Task: estimate the ML-r2SCAN result for the (110) surface of triclinic LaO5Pd (P-1, no. 2).
Answer: work function 6.00 eV

Task: estimate the ML-r2SCAN result for the (10-11) surface of hexagonal LuSn6Ti6 (P6/mmm, no. 191).
Answer: work function 4.28 eV

Q: What does ML-r²SCAN+rVV10 give for the (101) surface of tetragonal Rh4ScSn6 (I-42m, no. 121)?
A: The work function is 4.38 eV.

Task: estimate the ML-r2SCAN result for the (010) surface of orthorhombic La2Rh5Si4 (Fmmm, no. 69).
Answer: work function 2.93 eV

Task: estimate the ML-r2SCAN result for the (0001) surface of hexagonal Al5Cr (P6_322, no. 182).
Answer: work function 4.18 eV

Q: What does ML-r2SCAN give for the (10-1) surface of monoclinic Co2Ge2MoTi (P2_1/c, no. 14)?
A: The work function is 4.32 eV.

Task: estimate the ML-r2SCAN result for the (30-32) surface of hexagonal Hf6MoSb2 (P-62m, no. 189).
Answer: work function 3.70 eV

Q: What does ML-r2SCAN give for the (100) surface of cubic Ga2Pd (Fm-3m, no. 225)?
A: The work function is 4.31 eV.